These calculated values have been blurred a little, so none is exact

Ca on Al's site next to Mg on Al's site in α-Al2O3 [R-3c] was studied in approximate HSE (remark: the host may rearrange around Ca_Al–Mg_Al(+1)), where its binding energy of the complex ((Ca(Al)–Mg(Al))^• from Ca(Al)^• + Mg(Al)^×, > 0 is attractive) equals 0.79 eV.
Interstitial O next to interstitial O in monoclinic HfO2 [P21/c] was studied in approximate HSE (remark: O_i–O_i(0) is lower with its parts further apart), where its binding energy of the complex (neutral defects, > 0 is attractive) equals -0.23 eV.
A defect pair of zinc replacing indium and tin replacing indium in c-In2O3 was studied in approximate HSE, where its binding energy of the complex (neutral defects, > 0 is attractive) equals 2.59 eV.
A defect pair of antisite silicon on the hafnium sublattice and boron replacing silicon in hafnon (HfSiO4) was studied in approximate HSE, where its binding energy of the complex ((B(Si)–Si(Hf))′′′ from B(Si)′ + Si(Hf)′′, > 0 is attractive) equals -0.46 eV.